Estimated by a model fitted to DFT

With ML-predicted HSE06 hybrid DFT, we obtain for a Na–Se defect pair (Na_i–Se_Si) in 4H-silicon carbide (remark: shallow levels aren't counted) a transition level below conduction band (+1/0) of 0.13 eV.
Calculations on a Ge–B defect pair (GeMg–BMg) in magnesium oxide with estimated HSE06 hybrid DFT (remark: shallow levels aren't counted) yield a transition level below conduction band (+3/+1) of 2.96 eV.